These calculated values have been blurred a little, so none is exact

Formula, Symmetry, Case, Method, Remark, Result
beta-Ga2O3, -, Fe-Li pair (FeGa–LiGa), approximate HSE06, -, complex binding energy (isolated defects minus complex) for Fe_Ga (q = 0) + Li_Ga (q = +1) → (Fe_Ga-Li_Ga) (q = +1) 0.06 eV
alpha-quartz SiO2, P3221, C-Zr pair (CO–ZrSi), approximate HSE06, C_O–Zr_Si(+4) has rearranged away from the named sites; C_O–Zr_Si(+4) may not be converged; the host may rearrange around C_O–Zr_Si(+4); a lower state of C_O–Zr_Si(+4) may be missing, complex binding energy (isolated defects minus complex) for C_O (q = +2) + Zr_Si (q = 0) + 2 h⁺ → (C_O-Zr_Si) (q = +4) 2.42 eV
monoclinic HfO2, -, Zr-vacancy pair (ZrHf–VHf), approximate HSE06, Zr_Hf–v_Hf(-4) may not be converged; v_Hf(-4) may not be converged, complex binding energy (isolated defects minus complex) for Zr_Hf (q = 0) + V_Hf (q = -4) → (Zr_Hf-V_Hf) (q = -4) 0.39 eV
h-BN, -, B-C pair (BN–CN), approximate HSE06, -, complex binding energy (isolated defects minus complex) for B_N (q = 0) + C_N (q = 0) → (B_N-C_N) (q = 0) 0.54 eV
wurtzite GaN, -, Cd-Be pair (Cd_Ga–Be_i), approximate HSE06, -, complex binding energy (isolated defects minus complex) for Cd_Ga (q = -1) + Be_i (q = +2) → (Cd_Ga-Be_i) (q = +1) 1.41 eV
HfZrO4, Pc, "vacancy of O next to a vacancy of O, an ordered alloy", approximate HSE06, -, complex binding energy (isolated defects minus complex) for V_O (q = +1) + V_O (q = +1) → (V_O-V_O) (q = +2) 0.05 eV
2H-WS2, P63/mmc, Ta-vacancy pair (TaW–VS), approximate HSE06, -, complex binding energy (isolated defects minus complex) for neutral pair from neutral constituents -0.48 eV
monoclinic ZrO2, P21/c, Ga-Nb pair (GaZr–NbZr), approximate HSE06, -, complex binding energy (isolated defects minus complex) for Ga_Zr (q = -1) + Nb_Zr (q = -1) → (Ga_Zr-Nb_Zr) (q = -2) 0.18 eV
4H-SiC, P63mc, N on C's site next to O on C's site, approximate HSE06, -, complex binding energy (isolated defects minus complex) for N_C (q = +1) + O_C (q = 0) + 2 e⁻ → (N_C-O_C) (q = -1) 0.5 eV
bixbyite In2O3, -, Al-Si pair (AlIn–SiIn), approximate HSE06, the host may rearrange around Al_In–Si_In(+3), complex binding energy (isolated defects minus complex) for Al_In (q = +1) + Si_In (q = +1) + h⁺ → (Al_In-Si_In) (q = +3) 0.77 eV
α-CaF2, -, vacancy-H pair (V_Ca–H_i), approximate HSE06, the host may rearrange around v_Ca–H_i(+1); the host may rearrange around v_Ca(0), complex binding energy (isolated defects minus complex) for V_Ca (q = 0) + H_i (q = +1) → (V_Ca-H_i) (q = +1) 1.31 eV
theta-Al2O3, C2/m, Si-vacancy pair (SiAl–VO), approximate HSE06, -, complex binding energy (isolated defects minus complex) for neutral pair from neutral constituents 1.27 eV
hexagonal La2O3, P-3m1, Hf-O pair (Hf_La–O_i), approximate HSE06, -, complex binding energy (isolated defects minus complex) for Hf_La (q = +1) + O_i (q = -2) → (Hf_La-O_i) (q = -1) 1.06 eV
diamond cubic Si, -, As-As pair (AsSi–AsSi), approximate HSE06, -, complex binding energy (isolated defects minus complex) for E_F = E_v + E_g/2 -0.65 eV
α-quartz GeO2, -, F-Y pair (FO–YGe), approximate HSE06, the host may rearrange around F_O–Y_Ge(+2); Y_Ge can rearrange into a lower defect; the host may rearrange around Y_Ge(+1), complex binding energy (isolated defects minus complex) for F_O (q = +1) + Y_Ge (q = +1) → (F_O-Y_Ge) (q = +2) 0.81 eV
MgO, Fm-3m, Li on Mg's site next to N on O's site, approximate HSE06, -, complex binding energy (isolated defects minus complex) for Li_Mg (q = -1) + N_O (q = 0) → (Li_Mg-N_O) (q = -1) 0.2 eV
diamond (C), -, Be-O pair (BeC–OC), approximate HSE06, -, complex binding energy (isolated defects minus complex) for Be_C (q = -1) + O_C (q = +1) → (Be_C-O_C) (q = 0) 5.62 eV
diamond-cubic Ge, Fd-3m, S on Ge's site next to interstitial O, approximate HSE06, -, complex binding energy (isolated defects minus complex) for S_Ge (q = 0) + O_i (q = 0) → (S_Ge-O_i) (q = 0) 0.56 eV
α-SnO, P4/nmm, vacancy-H pair (V_Sn–H_i), approximate HSE06, -, "complex binding energy (isolated defects minus complex) for p-type limit, E_F = E_v 1.91 eV"
beta-Si3N4, P63/m, C-Si pair (CN–SiN), approximate HSE06, -, complex binding energy (isolated defects minus complex) for C_N (q = -1) + Si_N (q = -1) → (C_N-Si_N) (q = -2) -0.63 eV